# Neural-network predictions for real and hypothetical materials

Calculations on CrY3O6 in Cmc21, #36 with ML-r²SCAN yield a vib. free energy (600 K) of -49 meV per atom. Calculations on Sn2NiHf6Lu3N12 in Cmcm, #63 with ML-r²SCAN yield a vib. free energy (600 K) of -74 meV per atom. With ML-r²SCAN+rVV10, we obtain for Hg2Te2SeS2 in P-1, #2 a vib. free energy (600 K) of -234 meV per atom. Calculations on Ni3B4 in Immm with ML-r²SCAN yield a vib. free energy (600 K) of -18 meV per atom. With ML-r²SCAN, we obtain for Zn2Ca2P3 in C2/m, #12 a vib. free energy (600 K) of -129 meV per atom. With ML-r²SCAN, we obtain for IrErSi in F-43m, #216 a vib. free energy (600 K) of -167 meV per atom. With ML-r²SCAN+rVV10, we obtain for CdZn2P6Se3S6 in P-1, #2 a vib. free energy (600 K) of -124 meV per atom. With ML-r²SCAN+rVV10, we obtain for Nb5MgTeSe6S3 in P-1, #2 a vib. free energy (600 K) of -134 meV per atom. With ML-r²SCAN, we obtain for Fe3BaTe4 in C2/c, #15 a vib. free energy (600 K) of -225 meV per atom. With ML-r²SCAN, we obtain for Mg7Zr21Al7Ga3 in C2/m a vib. free energy (600 K) of -144 meV per atom. Calculations on Ga5CsSe8 in C2/m, #12 with ML-r²SCAN yield a vib. free energy (600 K) of -192 meV per atom. With ML-r²SCAN, we obtain for Ba2V3P4Pt in Pmma, #51 a vib. free energy (600 K) of -133 meV per atom. With ML-r²SCAN, we obtain for ScPt2Lu in Fm-3m, #225 a vib. free energy (600 K) of -234 meV per atom. With ML-r²SCAN, we obtain for Zr2Mg3Na3P3O16 in P63, #173 a vib. free energy (600 K) of -25 meV per atom. With ML-r²SCAN, we obtain for Mg2CaAlO4F in P-1 a vib. free energy (600 K) of -24 meV per atom. Calculations on RbCeSe2 in R-3m with ML-r²SCAN+rVV10 yield a vib. free energy (600 K) of -222 meV per atom.